crystal, method, remark, result
"interface of GaAsSb (87.5% Sb) with In₀.₁₈₇₅Al₀.₇₅Ga₀.₀₆₂₅As₀.₈₁₂₅Sb₀.₁₈₇₅, coherently strained to (001)-oriented AlAs", ML-HSE06+SOC, this method failed a lab check, conduction-band offset (In₀.₁₈₇₅Al₀.₇₅Ga₀.₀₆₂₅As₀.₈₁₂₅Sb₀.₁₈₇₅ minus GaAs₀.₁₂₅Sb₀.₈₇₅) 0.0 eV
amorphous Ag₂₁As₅₃Se₂₆, ML-r2SCAN+rVV10, a learned potential made the glass, mass density 5.8 g/cc
amorphous Zr56Sc24Al20 oxide, ML-r2SCAN with HSE06's shift, a learned potential made the glass; this method failed a lab check, estimated Tauc band gap 5.3 eV
amorphous Ge₂₅S₆₁Si₁₄, ML-r2SCAN+D3, a learned potential made the glass, estimated Eg excluding tail states 2.4 eV